Learned estimates of DFT results for known or invented materials (not simulated directly).

Zr2SiSnGe2 (Pmma) was studied in ML-GGA-PBEsol, where its phonon-limited resistivity at 300 K equals 20.0 μΩ cm. Ti2Re (I4/mmm) was studied in ML-PBEsol with spin–orbit coupling, where its phonon-limited resistivity at 300 K equals 31.5 μΩ cm. Within ML-PBEsol with spin–orbit coupling, YbAg2Ge2 (I4/mmm) is found to have a phonon-limited resistivity at 300 K of 12.4 μΩ cm. Pd3Sb (P63/mmc) was studied in ML-r²SCAN, where its phonon-limited resistivity at 300 K equals 18.6 μΩ cm. triclinic Hf<sub>21</sub>Ti<sub>14</sub>N<sub>40</sub> (P-1, #2) was studied in ML-r²SCAN, where its phonon-limited resistivity at 300 K equals 61 μΩ cm. BaCu2Al3 (P6/mmm) was studied in ML-GGA-PBEsol, where its phonon-limited resistivity at 300 K equals 15.8 μΩ cm. Within ML-GGA-PBEsol, hexagonal PaB<sub>2</sub> (P6/mmm, #191) is found to have a phonon-limited resistivity at 300 K of 10.1 μΩ cm. Within ML-GGA-PBEsol, monoclinic Co<sub>5</sub>Pd<sub>4</sub> (C2/m, #12) is found to have a phonon-limited resistivity at 300 K of 3.71 μΩ cm. orthorhombic CsMg<sub>7</sub>Mn<sub>3</sub>Ga<sub>3</sub>Cu (Pmm2, #25) was studied in ML-PBEsol with spin–orbit coupling, where its phonon-limited resistivity at 300 K equals 52 μΩ cm. Within ML-r²SCAN, Zr3CAl (Cmcm) is found to have a phonon-limited resistivity at 300 K of 36.5 μΩ cm. hexagonal Sc<sub>2</sub>Tc<sub>3</sub>Si (P6<sub>3</sub>/mmc, #194) was studied in ML-r²SCAN, where its phonon-limited resistivity at 300 K equals 34.9 μΩ cm. Within ML-r²SCAN, orthorhombic YbPt<sub>2</sub>Si (Pnma, #62) is found to have a phonon-limited resistivity at 300 K of 59 μΩ cm. trigonal VNb<sub>2</sub> (P-3m1, #164) was studied in ML-GGA-PBEsol, where its phonon-limited resistivity at 300 K equals 38.3 μΩ cm. U3Sn14Rh3 (Cmmm) was studied in ML-r²SCAN, where its phonon-limited resistivity at 300 K equals 93 μΩ cm. tetragonal LiLaSi (P4/nmm, #129) was studied in ML-r²SCAN, where its phonon-limited resistivity at 300 K equals 90 μΩ cm. Within ML-r²SCAN, orthorhombic VPbIn (Pmn2<sub>1</sub>, #31) is found to have a phonon-limited resistivity at 300 K of 84 μΩ cm. Within ML-r²SCAN, tetragonal Nb<sub>7</sub>CdCu (P4/m, #83) is found to have a phonon-limited resistivity at 300 K of 50 μΩ cm. Within ML-GGA-PBEsol, tetragonal LaY<sub>4</sub>Mg<sub>5</sub> (P4/mmm, #123) is found to have a phonon-limited resistivity at 300 K of 53 μΩ cm. HgPdSe (P213) was studied in ML-PBEsol with spin–orbit coupling, where its phonon-limited resistivity at 300 K equals 71 μΩ cm. Within ML-PBEsol with spin–orbit coupling, Co3AlSi5 (Imm2) is found to have a phonon-limited resistivity at 300 K of 14.7 μΩ cm. trigonal Li<sub>15</sub>Cu<sub>15</sub>Rh<sub>8</sub> (P-3m1, #164) was studied in ML-r²SCAN, where its phonon-limited resistivity at 300 K equals 15.6 μΩ cm. Within ML-r²SCAN, rhombohedral Y<sub>3</sub>Ag<sub>2</sub>Al<sub>7</sub> (R-3m, #166) is found to have a phonon-limited resistivity at 300 K of 21.5 μΩ cm. Within ML-r²SCAN, orthorhombic ErCoGa (Pnma, #62) is found to have a phonon-limited resistivity at 300 K of 75 μΩ cm. cubic Ba<sub>4</sub>N<sub>3</sub>F (Pm-3m, #221) was studied in ML-GGA-PBEsol, where its phonon-limited resistivity at 300 K equals 106 μΩ cm.